## tetragonal AuSn4 (P4/nbm, tetragonal)
ML-r²SCAN results
vt: 1.12 km/s

## rhombohedral N7Sc4Ti4 (R3m, rhombohedral)
ML-r²SCAN results
vt: 5.8 km/s

## rhombohedral Ca3IrMg3O8 (R-3m, rhombohedral)
ML-r²SCAN+U results
vt: 3.9 km/s

## Te4H2Ag2O4 (P21/c)
ML-r²SCAN+rVV10 results
vt: 1.4 km/s